Output of a DFT surrogate for real and hypothetical materials

ML α-In₂Se₃ (octahedral In down) supported on PdTe₂ by ML-r²SCAN+rVV10 -> work of separation without relaxation 0.33 J m⁻²
ML h-BN supported on IrTe₂ by ML-r²SCAN+rVV10 -> work of separation without relaxation 0.25 J m⁻²
ML GaTe supported on AuAl₂ (111) by ML-r²SCAN+rVV10 -> work of separation without relaxation 0.44 J m⁻²
ML GaS supported on Zn (0001) by ML-r²SCAN+rVV10 -> work of separation without relaxation 0.32 J m⁻²
ML InSe supported on PdBi₂ by ML-r²SCAN+rVV10 -> work of separation without relaxation 0.33 J m⁻²
ML InSe supported on Os (0001) by ML-r²SCAN+rVV10 -> work of separation without relaxation 2.15 J m⁻²
ML PtSe₂ supported on ZrTe₂ by ML-r²SCAN+rVV10 -> work of separation without relaxation 0.26 J m⁻²
ML HfS₂ supported on As (01-12) by ML-r²SCAN+rVV10 -> work of separation without relaxation 0.34 J m⁻²